Estimated by a model fitted to DFT

* hexagonal Ru (10-10)/tetragonal Ba2ZnN2 (101) stack: ML-predicted r²SCAN+rVV10 (remark: this method failed a lab check: work of separation) W_sep 1.59 J m-2
* R-3m NaErS2(0001) on R-3m RbHoS2(0001): ML-predicted r²SCAN+rVV10 W_sep 1.2 J m-2
* orthorhombic Co2Si (100)/orthorhombic Mo2C (101) stack: ML-predicted r²SCAN+rVV10 W_sep 5.25 J m-2
* orthorhombic AlInN2 (100) [wurtzite (11-20)]/cubic TiNiSn (110) stack: ML-predicted r²SCAN+rVV10 W_sep 2.48 J m-2
* tetragonal InBi (001)/rhombohedral BaTiF6 (01-12) stack: ML-predicted r²SCAN+rVV10 (remark: this method failed a lab check: work of separation) W_sep 0.26 J m-2
* hexagonal Sr (0001)/tetragonal CaMoO4 (001) stack: ML-predicted r²SCAN+rVV10 (remark: this method failed a lab check: work of separation) W_sep 1.04 J m-2
* Pnma ZrPtGe(001) on Pm-3m TmIn3(100): ML-predicted r²SCAN+rVV10 W_sep 2.84 J m-2
* I4/mmm WSi2(101) on Im-3m Nb(111): ML-predicted r²SCAN+rVV10 W_sep 4.77 J m-2
* P63/mmc Pm(0001) on P6/mmm ThNi2(10-10): ML-predicted r²SCAN+rVV10 W_sep 3.42 J m-2
* hexagonal Ti (0001)/hexagonal Ru (10-11) stack: ML-predicted r²SCAN+rVV10 W_sep 6.38 J m-2
* P42/mnm TaO2(110) on Pm-3m LiTl(110): ML-predicted r²SCAN+rVV10 W_sep 1.14 J m-2
* orthorhombic TiSi (210)/hexagonal YCu5 (10-10) stack: ML-predicted r²SCAN+rVV10 W_sep 2.6 J m-2
* Au(001) on Mo5Si3(101) (W5Si3 structure): ML-predicted r²SCAN+rVV10 (remark: this method has passed no lab check, and failed one on pairs that react) W_sep 2.92 J m-2
* I41/amd GdVO4(100) on P3121 BiPO4(10-10): ML-predicted r²SCAN+rVV10 W_sep 1.35 J m-2
* rhombohedral RbLuO2 (0001)/orthorhombic SrZnO2 (100) stack: ML-predicted r²SCAN+rVV10 W_sep 0.47 J m-2
* interface between Sr (111) and TiSi-terminated Ti5Si3 (10−11): ML-predicted r²SCAN+rVV10 (remark: this method has passed no lab check, and failed one on pairs that react) W_sep 1.76 J m-2
* interface between Pd (001) and BaO-terminated BaSnO3 (001): ML-predicted r²SCAN+rVV10 (remark: this method failed a lab check: a work of adhesion's change between two substrates) W_sep 1.01 J m-2
* monoclinic Pt5Se4 (001)/cubic FeCo (110) stack: ML-predicted r²SCAN+rVV10 W_sep 2.41 J m-2
* P4/mbm YB4(100) on P6/mmm YGa2(0001): ML-predicted r²SCAN+rVV10 W_sep 2.75 J m-2
* hexagonal La10Si8O3 (10-10)/bcc Na (110) stack: ML-predicted r²SCAN+rVV10 W_sep 0.91 J m-2
* monoclinic TaAs2 (20-1)/bcc V (100) stack: ML-predicted r²SCAN+rVV10 W_sep 3.68 J m-2
* hexagonal VB2 (10-11)/hexagonal Zr (10-10) stack: ML-predicted r²SCAN+rVV10 W_sep 4.28 J m-2
* interface between Mg (0001) and RhSi (001): ML-predicted r²SCAN+rVV10 (remark: this method has passed no lab check, and failed one on pairs that react) W_sep 2.15 J m-2
* hexagonal Ti2AlC (0001)/cubic ScSe (100) stack: ML-predicted r²SCAN+rVV10 W_sep 2.51 J m-2
* AuCu3-type TmIn3 (100)/cubic RuAl (110) stack: ML-predicted r²SCAN+rVV10 W_sep 3 J m-2
* interface between Zr (0001) and PtCoO2 (11−20): ML-predicted r²SCAN+rVV10 (remark: this method has passed no lab check, and failed one on pairs that react) W_sep 5.01 J m-2
* Fm-3m Cu(100) on C2/m As2Te3(001): ML-predicted r²SCAN+rVV10 (remark: this method failed a lab check: work of separation) W_sep 1.58 J m-2
* cubic SrO (100)/rhombohedral KLaO2 (10-14) stack: ML-predicted r²SCAN+rVV10 W_sep 1.38 J m-2
* rhombohedral NaErS2 (0001)/trigonal Pd3P2S8 (0001) stack: ML-predicted r²SCAN+rVV10 W_sep 0.28 J m-2
* Pmmn TaNi3(001) on P2/c YTaO4(001): ML-predicted r²SCAN+rVV10 (remark: this method failed a lab check: work of separation) W_sep 1.36 J m-2
* P63mc MoN(10-10) on Fm-3m Co(100): ML-predicted r²SCAN+rVV10 W_sep 4.04 J m-2
* R-3 ZnSnF6(01-12) on Pnma K2SO4(100): ML-predicted r²SCAN+rVV10 W_sep 0.47 J m-2